ML-r2SCAN+rVV10 gives NaAgZrCl6 [P21/c] a hole mass of 6 m_e. ML-r2SCAN+rVV10 gives In3O4I [Imm2] a hole mass of 1.4 m_e. ML-r2SCAN+rVV10 gives AgNpSbS4 [#74] a hole mass of 0.9 m_e. ML-r2SCAN+U predicts that Cu2Pt(AsO4)2 [#2] has a hole mass of 5 m_e. ML-r2SCAN+rVV10 gives PtIr2(NH3)10Cl10 [#12] a hole mass of 12 m_e. ML-r²SCAN gives K2TbMoO4(PO4) [#2] a hole mass of 19 m_e. ML-r2SCAN+U predicts that CrOsF6 [Fm-3m] has a hole mass of 5 m_e. ML-r²SCAN gives Sr4MgSi2N6 [Fddd] a hole mass of 1.6 m_e. ML-r²SCAN predicts that Sc3NCl6 [#2] has a hole mass of 5 m_e. ML-r²SCAN predicts that Y5(BO3)2F9 [C2/c] has a hole mass of 8 m_e. ML-r2SCAN+rVV10 gives Cd2Te3As [#9] a hole mass of 0.9 m_e. ML-r2SCAN+rVV10 gives Ac3InTe6 [#36] a hole mass of 0.8 m_e. ML-r2SCAN+rVV10 gives RbNaScF5 [#15] a hole mass of 17 m_e. ML-r2SCAN+U predicts that NaCe(CO3)2 [#26] has a hole mass of 33 m_e. ML-r2SCAN+rVV10 gives Rb4ZnP2 [#166] a hole mass of 3.1 m_e. ML-r²SCAN predicts that SnO2(N2O4) [#4] has a hole mass of 5 m_e.